Learned estimates of DFT results for possibly hypothetical materials:

1. BaCa2V2O8 (R-3): ML-DFT-HSE06 estimated E_g 5.3 eV
2. NaBiSr2Te4 (P-3m1): ML-DFT-HSE06 estimated E_g 1.9 eV
3. CdKBr3 (Pnma): ML-DFT-HSE06 estimated E_g 4.1 eV
4. ordered Zr0.25Ti0.75Se2 (Pc): ML-DFT-HSE06 estimated E_g 0.2 eV
5. Cs2GeTe2S (Fdd2): ML-DFT-HSE06 estimated E_g 2.2 eV
6. FeNaAs2O7 (C2): ML-DFT-HSE06 estimated E_g 4.1 eV
7. FeMn2RbF9 (Pm): ML-DFT-HSE06 estimated E_g 2.2 eV
8. VTl3Se4 (P1): ML-G0W0 with spin-orbit coupling estimated E_g 2.0 eV
9. RuNdSi2 (P21/m): ML-DFT-HSE06 (remark: 4f levels left out) estimated E_g 0.0 eV
10. ZnNi2As2 (Pnnm): ML-DFT-HSE06 estimated E_g 0.0 eV
11. Sc2YNdO6 (R3): ML-DFT-HSE06 (remark: 4f levels left out) estimated E_g 6.1 eV
12. MgCs2O2 (Ibam): ML-DFT-HSE06 estimated E_g 3.9 eV
13. V3W2O12 (Pbcn): ML-DFT-HSE06 estimated E_g 0.4 eV
14. MnK4Br6 (R-3c): ML-DFT-HSE06 estimated E_g 4.8 eV
15. Ga2ScLa (R3m): ML-DFT-HSE06 estimated E_g 0.0 eV
16. In2CdF4 (I4/mmm): ML-DFT-HSE06 estimated E_g 2.3 eV
17. Al5CrTi2 (P4/mmm): ML-DFT-HSE06 estimated E_g 0.0 eV
18. SnSiC2 (I4/m): ML-DFT-HSE06 estimated E_g 2.3 eV
19. C7H5ClN4O (P21): ML-GW (G0W0@r2SCAN) estimated E_g 5.3 eV
20. La2BaO4 (C2): ML-DFT-HSE06 estimated E_g 4.6 eV
21. BaBi2O2 (I41/amd): ML-DD-RSH-CAM with spin-orbit coupling estimated E_g 0.6 eV
22. Ca3Al2Ge (Cmmm): ML-DFT-HSE06 estimated E_g 0.0 eV
23. AlZnON (Pmc21): ML-DD-r2SCANH with spin-orbit coupling estimated E_g 4.4 eV
24. Y2BaCl8 (P2/c): ML-DFT-HSE06 estimated E_g 5.7 eV